These calculated values have been blurred a little, so none is exact

When phosphorus replacing a selenium atom beside nitrogen substituting for selenium in 2H-WSe2 (P63/mmc) is calculated with approximate HSE06, the 0/-1 ionization level above the VBM is 0.29 eV.